Crystal; Method; Remark; Energy of formation per atom [eV per atom]
amorphous Si31.7La2.9Al1.8O49.6N14; ML-DFT (r2SCAN); a learned potential made the glass; -2.51
amorphous Si23.1Sr8.1Sc5.8Ti1.5O53N8.6; ML-DFT (r2SCAN); a learned potential made the glass; -2.88
amorphous Se-S-As-Ge (17 at.% S, 11 at.% As and 5 at.% Ge, balance Se); ML-r²SCAN+D3; a learned potential made the glass; 0.02
amorphous Si-Y-Ta-O (cation ratio Si:Y:Ta = 36:33:31); ML-DFT (r2SCAN); a learned potential made the glass; -3.21
amorphous Sr44Y37S19 oxide; ML-DFT (r2SCAN); a learned potential made the glass; -3.24
amorphous As7Se9S84; ML-r²SCAN+D3; a learned potential made the glass; 0.02
amorphous Si23.6Al10.3Ti2.9O52.4N10.7; ML-DFT (r2SCAN); a learned potential made the glass; -2.60
amorphous As25Ge14Si10Te51; ML-r²SCAN+D3; a learned potential made the glass; 0.07
amorphous Sb42Se58; ML-r²SCAN+D3; a learned potential made the glass; -0.18
amorphous Te-S-Sb-Ga (18 at.% S, 16 at.% Sb and 10 at.% Ga, balance Te); ML-r²SCAN+D3; a learned potential made the glass; -0.13
amorphous Si-Al-O (cation ratio Si:Al = 63:37); ML-DFT (r2SCAN); a learned potential made the glass; -2.96
amorphous Al19.3Si16.2La3.1O52.2N9.2; ML-DFT (r2SCAN); a learned potential made the glass; -2.77
amorphous Si88La12 oxynitride with 17% N; ML-DFT (r2SCAN); a learned potential made the glass; -2.63
amorphous (Ga0.5Al0.39Y0.11)2O3; ML-DFT (r2SCAN); a learned potential made the glass; -2.74
amorphous Si34.3Sc3O42N20.7; ML-DFT (r2SCAN); a learned potential made the glass; -2.25
amorphous Ge18Si11Te51S20; ML-r²SCAN+D3; a learned potential made the glass; -0.12
amorphous Al13.6Si12.8Sc8.9La3.5O54.5N6.7; ML-DFT (r2SCAN); a learned potential made the glass; -3.03
amorphous Si-Al-Ti-O (cation ratio Si:Al:Ti = 71:24:5); ML-DFT (r2SCAN); a learned potential made the glass; -2.95
amorphous Ge59S41; ML-r²SCAN+D3; a learned potential made the glass; -0.09
amorphous Ge-Te-S-Se (33 at.% Te, 27 at.% S and 6 at.% Se, balance Ge); ML-r²SCAN+D3; a learned potential made the glass; -0.08
amorphous Al28.3Si13.3O36.8N21.6; ML-DFT (r2SCAN); a learned potential made the glass; -2.30
amorphous Si33.85Ta1.07La0.71O50.21N14.16; ML-DFT (r2SCAN); a learned potential made the glass; -2.43
amorphous Se-Ge-Te (27 at.% Ge and 19 at.% Te, balance Se); ML-r²SCAN+D3; a learned potential made the glass; -0.11
amorphous Si34.7Mg2.2O46.1N17; ML-DFT (r2SCAN); a learned potential made the glass; -2.31
amorphous Te-Ge-Se-Sb (27 at.% Ge, 22 at.% Se and 21 at.% Sb, balance Te); ML-r²SCAN+D3; a learned potential made the glass; -0.03
amorphous Se-S-Si-Sb (9 at.% S, 6 at.% Si and 5 at.% Sb, balance Se); ML-r²SCAN+D3; a learned potential made the glass; -0.02
amorphous Si25.1Sc5.5Ti4.1Ta2.2O44.8N18.3; ML-DFT (r2SCAN); a learned potential made the glass; -2.43
amorphous Ge-Te-Si-S (36 at.% Te, 16 at.% Si and 7 at.% S, balance Ge); ML-r²SCAN+D3; a learned potential made the glass; 0.04
amorphous Si-Y-Sc-O (cation ratio Si:Y:Sc = 41:35:24); ML-DFT (r2SCAN); a learned potential made the glass; -3.42
amorphous Ti-Al-O (cation ratio Ti:Al = 52:48); ML-DFT (r2SCAN); a learned potential made the glass; -2.98
amorphous Si50Y35Ta15 oxynitride with 25% N; ML-DFT (r2SCAN); a learned potential made the glass; -2.72
amorphous La55Zr19Ti14Si12 oxide; ML-DFT (r2SCAN); a learned potential made the glass; -3.43